Properties predicted by machine learning for materials that may not exist (not simulated directly)

When a neutral Sb vacancy in RaSrSb2O7 [Immm] (Sb-rich) is calculated with ML-DFT (r2SCAN), the ΔM_net is 1.0 Bohr magnetons.